{"formula": "RbBa4Hf4N8F", "sg": "Pm", "xc": "ML-DFT (r2SCAN)", "predicted E_gap [eV]": 1.62}
{"formula": "ScPd2(010) surface", "sg": "C2/m", "xc": "ML-r²SCAN+rVV10", "vacuum work function [eV]": 4.08}
{"formula": "Cs4Bi2O5(11-1) surface", "sg": "Cm", "xc": "ML-DFT (r2SCAN)", "surface energy γ [J m-2]": 0.19}
{"formula": "Li8HIr2N3", "sg": "P6_3/mmc", "xc": "ML-DFT (r2SCAN)", "predicted E_gap [eV]": 0.00}
{"formula": "LiTiSnN3", "sg": "Cc", "xc": "ML-G0W0 with spin-orbit coupling", "predicted E_gap [eV]": 3.30}
{"formula": "tetragonal Cu2ZnSnS4(100) covered by orthorhombic Ag2SiO3(010)", "xc": "ML-r²SCAN+rVV10", "remark": "this method failed a lab check", "ideal work of separation [J m-2]": 1.29}
{"formula": "GaN(000-1) with a NiAs overlayer", "xc": "ML-DFT (r2SCAN)", "interfacial energy per unit area (γ_int) [J m-2]": 1.55}
{"formula": "Ag8Zn16B8O31Se", "sg": "Cm", "xc": "ML-DFT (r2SCAN)", "m_h* [m₀]": 4.9}
{"formula": "Ti7Ge3O20", "sg": "Cmmm", "case": "(021) surface, from the bulk band edges", "xc": "ML-hybrid DFT (HSE06)", "ionization potential [eV]": 8.35}
{"formula": "Sc3Bi4Te3Se8", "sg": "Pm", "xc": "ML-DFT (r2SCAN)", "modulus of rigidity (G) [GPa]": 13.0}
{"formula": "amorphous Ta2O5-Y2O3-PbO (molar ratio 66.1:12.5:21.4)", "xc": "ML-r²SCAN+rVV10", "remark": "a learned potential made the glass", "formation energy [eV per atom]": -3.02}
{"formula": "Si(001) with a TiRe overlayer, with C segregation", "xc": "ML-r²SCAN with HSE06 band edges", "remark": "this method failed a lab check", "barrier height Φ_Bn [eV]": 0.34}
{"formula": "ordered V2W0.5Mo2.5(110) surface", "sg": "P4/mmm", "xc": "ML-DFT (r2SCAN)", "surface energy γ [J m-2]": 3.05}
{"formula": "orthorhombic ZnAs(001) covered by trigonal CaSb2O6(10-12)", "xc": "ML-r²SCAN+rVV10", "remark": "this method failed a lab check", "ideal work of separation [J m-2]": 1.00}
{"formula": "C13H11Tb3O2S", "sg": "P-1", "xc": "ML-r²SCAN+rVV10", "CBM effective mass [m₀]": 4.2}
{"formula": "CuAu2AlTe4(001) surface", "sg": "I-42m", "xc": "ML-DFT-PBEsol", "surface energy γ [J m-2]": 0.29}
{"formula": "Ti2NiSb4", "sg": "P-4m2", "xc": "ML-r²SCAN+rVV10", "intraband plasma frequency [eV]": 3.05}
{"formula": "AlGaN2(000-1) with a ZnEr overlayer", "xc": "ML-r²SCAN with HSE06 band edges", "remark": "this method failed a lab check; 4f levels left out", "barrier height Φ_Bn [eV]": 1.59}
{"formula": "HgGa2Ge2O8", "sg": "P63/mcm", "xc": "ML-DFT (r2SCAN)", "modulus of rigidity (G) [GPa]": 44.5}
{"formula": "Al2Te2S", "sg": "C222_1", "xc": "ML-r²SCAN and r²SCAN+rVV10", "clamped-ion dielectric permittivity ε(∞)": 6.05}
{"formula": "Mg3Si2Se6", "sg": "P-31c", "case": "Fe atom occupying a Mg lattice site (Fe_Mg)", "xc": "ML-DD-RSH-CAM", "remark": "further charges may be stable", "(+1/0) thermodynamic transition level above the valence band edge [eV]": 0.72}
{"formula": "SnIr/HfO2 interface", "xc": "ML-DFT (r2SCAN)", "remark": "a learned potential made the glass", "W_sep (unrelaxed) [J m-2]": 0.55}
{"formula": "CoTiV4O12", "sg": "C2", "xc": "ML-r²SCAN+rVV10", "formation energy per atom [eV per atom]": -2.51}
{"formula": "AgNi2CoF8", "sg": "Cmmm", "xc": "ML-r²SCAN+U", "predicted E_gap [eV]": 0.00}
{"formula": "cubic NdTe(100) covered by orthorhombic InGaN2(100) [wurtzite (11-20)]", "xc": "ML-r²SCAN+rVV10", "remark": "this method failed a lab check", "ideal work of separation [J m-2]": 1.74}
{"formula": "Mg23Cd8FeTe32", "sg": "P-42m", "xc": "ML-r²SCAN+rVV10", "bulk modulus B [GPa]": 39.5}
{"formula": "Mn2SnF6", "sg": "Cm", "xc": "ML-r²SCAN+U", "formation energy per atom [eV per atom]": -2.71}
{"formula": "C16H19NO3S", "sg": "P-1", "xc": "ML-r²SCAN+rVV10", "m_h* [m₀]": 11.8}
{"formula": "Ca5Bi3", "sg": "P63/mcm", "case": "(0001) surface", "xc": "ML-DFT (r2SCAN)", "surface energy γ [J m-2]": 0.54}
{"formula": "Nb4ZnC3Sb", "sg": "P3m1", "xc": "ML-DFT (r2SCAN)", "formation energy per atom [eV per atom]": -0.46}
{"formula": "Ba3Sc6Si3Mo2O24", "sg": "P2_1", "xc": "ML-DFT (r2SCAN)", "bulk modulus B [GPa]": 100}
{"formula": "ZnScInS4", "sg": "Imma", "xc": "ML-DFT (r2SCAN)", "remark": "without LO-TO splitting", "highest phonon wavenumber at q = 0 (without LO–TO splitting) [cm⁻¹]": 370}